Estimates for ideal, clean interfaces

| Formula | Method | Remark | Work of separation [J/m²] |
|---|---|---|---|
| IrO2 (110) on top of Na3OCl (100) | ML-predicted r2SCAN+rVV10 | this method failed a lab check: work of separation | 1.82 |
| FePt (101) on top of RuGa2 (001) | ML-predicted r2SCAN+rVV10 | this method failed a lab check: work of separation | 3.86 |
| NbC (100) on top of NaHoS2 (10-11) | ML-predicted r2SCAN+rVV10 | this method failed a lab check: work of separation | 0.6 |
| Pm-3m FeRh(100) on I-42d AgGaTe2(110) | ML-predicted r2SCAN+rVV10 | this method failed a lab check: work of separation | 2.1 |
| Hf5Ge3 (10-10) on top of cubic TaN (100) | ML-predicted r2SCAN+rVV10 | - | 3.35 |
| β-Co (110) on top of Sr2NI (0001) | ML-predicted r2SCAN+rVV10 | this method failed a lab check: work of separation | 0.53 |
| R-3 Ba2BiSbO6(10-11) on P63/mmc MgMoN2(10-10) | ML-predicted r2SCAN+rVV10 | - | 1.72 |
| Pb (001) coating on CuAl2-type Ni2B (112) | ML-predicted r2SCAN+rVV10 | this method has passed no lab check, and failed one on pairs that react | 2.18 |
| SnO (001) on top of MoO3 (100) | ML-predicted r2SCAN+rVV10 | - | 0.62 |
| Sc4C3 (100) on top of MgTe2 (100) | ML-predicted r2SCAN+rVV10 | - | 2.29 |
| Pd(111) on Sr2TiO4(001) (K2NiF4 structure) | ML-predicted r2SCAN+rVV10 | this method failed a lab check: a work of adhesion's change between two substrates | 1.12 |
| Fm-3m PbSe(110) on I-42d CuInTe2(110) | ML-predicted r2SCAN+rVV10 | - | 0.76 |